Output of a DFT surrogate for possibly hypothetical materials:

ML-r2SCAN with HSE06's shift predicts that a-Si-Ta-B-O (cation ratio Si:Ta:B = 75:17:8) (remark: a learned potential made the glass; this method failed a lab check) has an estimated optical band gap (Tauc) of 5.6 eV.